Estimates, from a fitted model

Table. ML-estimated thermal conductivity k [W/mK].
Na0.0045Ag0.5InCu0.4455Te2 = 1.58
LiBrO3 = 1.43
CuTe2Ni = 13.6
Rb2Tl2PtCl8 = 0.415
Ba0.46Sr0.54F2 = 3.54
magnesium germanium diarsenide (MgGeAs2) = 8.4
BaAl2GeSe6 = 0.69
Zr0.04Hf0.96F4 = 3.82
Ce3InC0.0092N0.9108 = 4.62
K6In3As5 = 1.43
SrMg2S2 = 14.6
AsBa2DyO6 = 3.32
Bi0.94Er0.06Cl = 0.93
Co2Er4Mg3 = 3.72
Ge2.85Zr0.15Br3.71O0.22 = 0.59
Mg2Ge0.77Si0.23 = 3.90
Ca2SO5 = 2.31
Ni0.5Co0.5BiSe = 1.14
CeZn3Ge3P7 = 5.1
Tb5AgSe8 = 1.13
monoclinic CsLi1.85Ag0.15O3H3 (P21/m) = 1.22
CuCo0.26Sn1.74S4 = 1.20
Sc10Mn3Co3S24 = 2.30
Nd0.02Yb0.98SbO4 = 5.4
Zn2Si = 8.5
RbSiTe3 = 0.70
Si2.4Ge0.6N3.71O0.22 = 18.7
Sr3Al(BO3)3 = 2.11
HfCd2Bi2 = 4.11
AlSiPd2 = 26.2
Hg2Ga2S5 = 1.18
BaGa2GeS5.7Se0.3 = 0.83